## trigonal Rh3Mg2Sb [P-3m1], Mg/Sb site exchange, charge: 0
ML-r2SCAN results
defect formation energy E_form of a closely spaced antisite pair: 0.78 eV

## orthorhombic RuYGe [Pnma], Ru/Ge site exchange, charge: 0
ML-r2SCAN results
defect formation energy E_form of a closely spaced antisite pair: 2.05 eV

## orthorhombic CaSi [Cmcm], Ca/Si site exchange, charge: 0
ML-r2SCAN results
defect formation energy E_form of a closely spaced antisite pair: 4.88 eV

## InMo3Se3 [P63/m], In and Mo on each other's sites, charge: 0
ML-r2SCAN+rVV10 results
defect formation energy E_form of a closely spaced antisite pair: 5.18 eV

## trigonal Cu7CoTl2La5 [P-3m1], Cu/Co site exchange, charge: 0
ML-r2SCAN results
defect formation energy E_form of a closely spaced antisite pair: -0.08 eV

## TaNbS4 [P-6m2], Nb and Ta on each other's sites, charge: 0
ML-r2SCAN results
defect formation energy E_form of a closely spaced antisite pair: 0.25 eV

## Ge2Bi2S5 [P-3m1], Ge and Bi on each other's sites, charge: 0
ML-r2SCAN+rVV10 results
defect formation energy E_form of a closely spaced antisite pair: 0.17 eV

## monoclinic C16H16N6 [P21/c], H/C site exchange, charge: 0
ML-r2SCAN results
defect formation energy E_form of a closely spaced antisite pair: 0.83 eV

## LaFeIrO6 [P312], Fe and Ir on each other's sites, charge: 0
ML-r2SCAN results
defect formation energy E_form of a closely spaced antisite pair: 0.72 eV

## orthorhombic SnBa3O5 [Amm2], Sn/Ba site exchange, charge: 0
ML-r2SCAN results
defect formation energy E_form of a closely spaced antisite pair: 3.51 eV

## cubic In2CdS4 [Fd-3m], S/In site exchange, charge: 0
ML-r2SCAN results
defect formation energy E_form of a closely spaced antisite pair: 5.04 eV

## cubic Ti2Pr2O7 [Fd-3m], Pr/Ti site exchange, charge: 0
ML-r2SCAN results
defect formation energy E_form of a closely spaced antisite pair: 2.74 eV